Formula	Space group	Theory	Energy of cohesion [eV atom⁻¹]
Ag2Si4O9	P63/m, No. 176	ML-r2SCAN	5.75